Learned estimates of DFT results for materials that may not exist (not first-principles results)

Within ML-DFT-r2SCAN, a neutral Au vacancy defect in Ti12As9Au3C8 in R-3m, rhombohedral (under gold-rich conditions) is found to have a defect formation enthalpy ΔH_f of 0.02 eV.
NiZn2I6 in P-31m, trigonal was studied in ML-DFT-HSE06, where its estimated band gap E_g equals 2.61 eV.
the interface of β-In0.25Ga1.75O3 with β-Al1.25In0.25Ga0.5O3, pseudomorphic on β-Al0.25Ga1.75O3(010) was studied in an ML model of a dielectric-dependent hybrid + spin-orbit coupling (remark: this method failed a lab check), where its E_c(β-Al1.25In0.25Ga0.5O3) - E_c(β-In0.25Ga1.75O3) equals 1.00 eV.
the tantalum(110)–1L germanium monosulfide interface was studied in ML-r2SCAN+rVV10, where its work of adhesion W_adh for rigid separation equals 5.05 J/m2.